A fitted model's guesses.

| formula | functional | electron barrier [eV] |
|---|---|---|
| La(001) coating on CaMoO₄(112) | ML-r2SCAN+rVV10 with HSE06 band edges | 0.4 |
| Hf(0001) coating on diamond-structured C(110) | ML-r2SCAN+rVV10 with HSE06 band edges | 4.2 |
| Be(0001) coating on ZnTiO₃(10−14) | ML-r2SCAN+rVV10 with HSE06 band edges | 1.1 |
| Ni(001) coating on BeAl₂O₄(100) | ML-r2SCAN+rVV10 with HSE06 band edges | 5.0 |
| Tl(0001) coating on ThO₂(110) | ML-r2SCAN+rVV10 with HSE06 band edges | 3.0 |
| Pt₃Sn(111) coating on polar orthorhombic hafnia-structured ZrO₂(110) | ML-r2SCAN+rVV10 with HSE06 band edges | 2.7 |
| Ni(111) coating on Al₂SiO₅(101) | ML-r2SCAN+rVV10 with HSE06 band edges | 3.0 |
| Tl(0001) coating on Sr-terminated SrZrO₃(101) | ML-r2SCAN+rVV10 with HSE06 band edges | 2.1 |
| Al(111) coating on LaScO₃(100) | ML-r2SCAN+rVV10 with HSE06 band edges | 1.7 |
| V(110) coating on Sr-terminated SrSnO₃(010) | ML-r2SCAN+rVV10 with HSE06 band edges | -0.2 |
| Sb(0001) coating on LaAlO₃(11−20) | ML-r2SCAN+rVV10 with HSE06 band edges | 2.0 |
| Ni(111) coating on Ta₂O₅(110) | ML-r2SCAN+rVV10 with HSE06 band edges | 1.9 |